Estimates from a network trained on simulations (not simulated directly):

- Sc$_5$In$_{15}$Ga$_9$Ru (#2): ML-r²SCAN cohesive energy 3.20 eV/atom